# Neural-network predictions for materials that may not exist (not calculations)

We ran ML-r2SCAN+rVV10 on FeTe2Tl [I-42d, #122] (remark: without LO-TO splitting) and found that its highest zone-center phonon frequency is 221 cm⁻¹.

We ran ML-r²SCAN on crystalline AgCu on amorphous ZrO2 with 4.5 O/nm² between them (remark: a learned potential made the glass) and found that its unrelaxed work of separation is 2.8 J/m².